Machine-learning estimates for possibly hypothetical materials:

Calculations on the (010) facet of lanthanum yttrium tantalum oxide (LaY2TaO7) [Cmcm, No. 63] (from the bulk band edges) with ML-DFT-HSE06 yield an ionization energy of 6.90 eV.

With ML-r²SCAN+rVV10, we obtain for ordered Sc2Se0.75S2.25 (001) [P-1, No. 2] (from the bulk band edges) an ionization energy of 5.86 eV.

Calculations on ZnAlSbTe (01-12) [R3m, No. 160] (from the bulk band edges) with ML-r²SCAN+rVV10 yield an ionization energy of 5.17 eV.

Calculations on the (010) facet of vanadium zinc chromium fluoride (VZnCr2F14) [Pbcm, No. 57] (from the bulk band edges) with ML-r²SCAN+U yield an ionization energy of 9.17 eV.